Neither calculated nor measured, every value below is a machine-learned model's estimate of what the named method would find. Some random noise has been added.

Question: For Sn(100) deposited over N at a coverage of 0.25 ML on fluorite-type CoSi2(111) (remark: not checked against measurements), what is the work of separation (relaxed separated slabs minus the joined interface, per unit area, with the impurity on its preferred side) in ML-r2SCAN? Answer: 1.3 J/m².
Density functional theory with ML-r2SCAN puts the impurity-modified work of separation for a film of Ru(0001) on fluorite-type SrF2(110) with Si at a dose of 7.5e14 cm^-2 at the interface (remark: not checked against measurements) at 0.5 J/m2.
Note that the ML-r2SCAN relaxed work of separation for Ba(110) bonded to bixbyite-type Sc2O3(110) with B at 5.1 atoms per nm² in between (remark: not checked against measurements) is about 0.57 J/m2.
Within the ML-r2SCAN+rVV10 approximation, the relaxed separation work for an overlayer of NiAl(110) on β-YF3-type YF3(010) with Zr impurities at 1.2e15 cm⁻² at the buried interface (remark: this method failed a lab check: a work of adhesion's change between two substrates) takes the value 1.02 J/m².
